Crystal  Space group  Method  Static dielectric constant
monoclinic Sr4Zr3Cu2SiO13  P2/c  ML-r²SCAN  21.4